ML-r2SCAN shifted to the HSE06 gap predicts that YWO4Cl [#82] has a direct-transition absorption onset at α = 10 × 10⁴ cm⁻¹ of 5.71 eV.
ML-r2SCAN shifted to the HSE06 gap predicts that Sc6SO12 [#148] has a direct-transition absorption onset at α = 10 × 10⁴ cm⁻¹ of 5.91 eV.